Compound, Symmetry, Method, ΔH_f [eV per atom]
rhombohedral SrPdNiIn, R3m, ML-DFT-r2SCAN, -0.42